Estimates for ideal, clean interfaces

We ran ML-estimated r²SCAN+rVV10 on a film of Cu2CdSiS4(110) (Pmn21) on RbN3(101) (I4/mcm) and found that its interfacial work of separation is 0.6 J m-2.

We ran ML-estimated r²SCAN+rVV10 on a film of AlB2(10-12) (P6/mmm) on InSb(110) (F-43m) (remark: this method failed a lab check: work of separation) and found that its interfacial work of separation is 1 J m-2.

We ran ML-estimated r²SCAN+rVV10 on the interface between Sc(0001) and AlN(11−20) (wurtzite type) (remark: this method failed its lab check) and found that its interfacial work of separation is 2.8 J m-2.

When a film of MoP(10-11) (P-6m2) on SiO2(101) (P41212) is calculated with ML-estimated r²SCAN+rVV10 (remark: this method failed a lab check: work of separation), the interfacial work of separation is 2.4 J m-2.

When a film of Lu(0001) (P63/mmc) on Fe2B(101) (I4/mcm) is calculated with ML-estimated r²SCAN+rVV10, the interfacial work of separation is 3.8 J m-2.

We ran ML-estimated r²SCAN+rVV10 on a film of Al(110) (Fm-3m) on ThTe(100) (Pm-3m) and found that its interfacial work of separation is 2.7 J m-2.

We ran ML-estimated r²SCAN+rVV10 on P-3m1 Ta2C(0001) on Cmc21 Si2N2O(110) (remark: this method failed a lab check: work of separation) and found that its interfacial work of separation is 2.8 J m-2.

When P4/mmm TiAlN2(001) [rock salt (100)] on P4/mmm NbRu(101) is calculated with ML-estimated r²SCAN+rVV10, the interfacial work of separation is 3.9 J m-2.

When I-42m Cu2ZnSiTe4(001) on Fm-3m BaO(100) is calculated with ML-estimated r²SCAN+rVV10, the interfacial work of separation is 0.6 J m-2.

When a film of ThSe(100) (Fm-3m) on YPtSb(100) (F-43m) is calculated with ML-estimated r²SCAN+rVV10 (remark: this method failed a lab check: work of separation), the interfacial work of separation is 1.2 J m-2.

When a film of AlTi4N3(0001) (P63/mmc) on NaLuS2(0001) (R-3m) is calculated with ML-estimated r²SCAN+rVV10 (remark: this method failed a lab check: work of separation), the interfacial work of separation is 0.7 J m-2.

When Pnma ZrPtGe(100) on P6/mmm LaGa2(10-11) is calculated with ML-estimated r²SCAN+rVV10, the interfacial work of separation is 2.5 J m-2.

We ran ML-estimated r²SCAN+rVV10 on Pnnm CrB4(001) on Fm-3m NaI(100) (remark: this method failed a lab check: work of separation) and found that its interfacial work of separation is 0.6 J m-2.

We ran ML-estimated r²SCAN+rVV10 on a film of HoHg(100) (Pm-3m) on V2O5(001) (P21/m) (remark: this method failed a lab check: work of separation) and found that its interfacial work of separation is 4.4 J m-2.

When a film of Nb6C5(11-1) (C2/m) on Al(111) (Fm-3m) is calculated with ML-estimated r²SCAN+rVV10, the interfacial work of separation is 3.1 J m-2.

We ran ML-estimated r²SCAN+rVV10 on a film of ZnGa2O4(110) (Fd-3m) on Ba2BiSbO6(11-20) (R-3) and found that its interfacial work of separation is 1.9 J m-2.

When a film of MgO(100) (Fm-3m) on CaGe2O5(100) (P-1) is calculated with ML-estimated r²SCAN+rVV10, the interfacial work of separation is 0.6 J m-2.

We ran ML-estimated r²SCAN+rVV10 on the interface between Cu(001) and CeO2(111) (fluorite type) (remark: this method failed a lab check: a work of adhesion's change between two substrates) and found that its interfacial work of separation is 1.5 J m-2.

When P63/mmc Er(10-11) on Fm-3m LaBi(100) is calculated with ML-estimated r²SCAN+rVV10, the interfacial work of separation is 1.7 J m-2.

When P63mc BeO(11-20) on R-3m Ca2PI(10-14) is calculated with ML-estimated r²SCAN+rVV10, the interfacial work of separation is 0.4 J m-2.

When a film of Bi4Se3(0001) (R-3m) on ErMg(100) (Pm-3m) is calculated with ML-estimated r²SCAN+rVV10, the interfacial work of separation is 3 J m-2.

When a film of PbTi3O7(001) (P21/m) on GaSe(0001) (P-6m2) is calculated with ML-estimated r²SCAN+rVV10, the interfacial work of separation is 0.4 J m-2.

When R-3m As(0001) on P42/mnm RuO2(100) is calculated with ML-estimated r²SCAN+rVV10, the interfacial work of separation is 0.7 J m-2.

When P63/mmc WB2(0001) on Pm-3m LuPd(110) is calculated with ML-estimated r²SCAN+rVV10, the interfacial work of separation is 3.6 J m-2.